Approximate values: calculated results with some random noise added.

The approximate DFT-r2SCAN data give the substitutional impurity energy on the silicon site in the sixth atomic plane of Si0.75Ge0.25, referenced to the principal interface site for aluminum occupying germanium or silicon sites at the interface of silicon grown on (001)-oriented Si0.75Ge0.25 (1.66×10¹⁴ cm⁻²) (remark: the alloy is an ordered stand-in) as 0.0 eV.
As for the aluminum–carbon complex (AlSi–CN) in sinoite (Si2N2O), the complex binding energy for neutral defects (positive means attraction) with approximate DFT-HSE06 comes out at 0.1 eV.
Using approximate LDA (VASP, on a learned potential's structure, grain ang: 13, mesh ang: 32, relaxed ang: 9), we find that the average segregation energy per defect for a Σ7(123) grain boundary in Ir with P at interstitial site 2 and C at interstitial site 3 is -1.34 eV.
Note on Ag dissolved in Pt at 500 K: GB segregation free energy with approximate DFT-r2SCAN is about -0.2 eV.
Method: approximate DFT-HSE06; property: (-/2-) thermodynamic transition level below the conduction band edge; structure: the aluminum–nitrogen complex (AlSi–NO) in α-quartz SiO2 (P3221, trigonal); value: 1.56 eV.
The predicted VBM of β-Al1.5In0.5O3 relative to β-AlGaO3 for the β-In0.5Al1.5O3/β-AlGaO3 interface, coherently strained to (−201)-oriented β-Ga2O3 (remark: this method failed a lab check: barrier for holes), using approximate dielectric-dependent hybrid+SOC, is about 0.06 eV.
